Values estimated by a neural network for materials that may not exist (not calculations).

When IAsSe (#4) is calculated with ML-DD-r2SCANH with spin-orbit coupling, the smallest vertical gap relative to the band gap E_g, both from DD-r2SCANH is 0.13 eV.